{"formula": "Ag2CdSiS4", "sg": "I-42m, #121", "case": "neutral missing S atom", "xc": "ML-r2SCAN", "change of the net moment by a vacancy [μB]": 0.001}
{"formula": "CsSmZnS3", "sg": "Cmcm", "xc": "ML-r²SCAN and r²SCAN+rVV10", "birefringence": 0.285}
{"formula": "CrFe14Zn", "sg": "Cmmm", "case": "neutral Zn vacancy", "xc": "ML-r2SCAN", "change of the net moment by a vacancy [μB]": 0.609}
{"formula": "Ti3Mn6Nb3Al2Sn2", "sg": "P4/mbm, #127", "xc": "ML-r2SCAN", "reflectance (450 nm) [%]": 50.7}
{"formula": "Sc3ZrSb2C2", "sg": "P3m1, #156", "xc": "ML-r2SCAN", "states at Fermi level with spin-orbit coupling [per eV per atom]": 0.447}
{"formula": "Sr3NbP3O", "sg": "Pnma, #62", "case": "(100) surface plane", "xc": "ML-r²SCAN+rVV10", "filled surface states above valence top [eV]": 0.208}
{"formula": "LaRuPO6", "sg": "P312, #149", "case": "(0001) surface plane", "xc": "ML-r²SCAN+U", "filled surface states above valence top [eV]": 0.180}
{"formula": "CsHgI3", "sg": "Pm-3m, #221", "xc": "ML-r²SCAN+rVV10", "reflectance (633 nm) [%]": 15.6}
{"formula": "La8Zn2Ga", "sg": "I4/mmm, #139", "xc": "ML-r2SCAN", "states at the Fermi level [per eV per atom]": 1.02}
{"formula": "BaB2Se6", "sg": "Cmc2_1, #36", "xc": "ML-r²SCAN+rVV10 shifted to the HSE06 gap", "refractive index at 589 nm (along c)": 2.53}
{"formula": "ZrRhGa4", "sg": "Cmcm, #63", "xc": "ML-r2SCAN", "lowest plasmon [eV]": 15.7}
{"formula": "Ba2TeO", "sg": "P6_3/mmc, #194", "xc": "ML-HSE06", "estimated band gap with spin-orbit coupling [eV]": 2.34}
{"formula": "W3TiGe2C2", "sg": "P3m1, #156", "xc": "ML-r2SCAN", "reflectance (633 nm) [%]": 56.7}
{"formula": "CsTaS3", "sg": "Pnma, #62", "xc": "ML-r²SCAN+rVV10", "mean phonon frequency [cm-1]": 182}
{"formula": "Ca3GeAs4", "sg": "Pnma", "xc": "ML-r²SCAN+SOC", "valence spin splitting coefficient α [eV Å]": 0.0000}
{"formula": "K4SrHf2MgS8", "sg": "P2/m, #10", "case": "missing Mg atom, in the growth that favours it most", "xc": "ML-r²SCAN with HSE06 band edges", "remark": "further charges may be stable", "formation energy with Fermi level at valence band top (charge +1) [eV]": 1.77}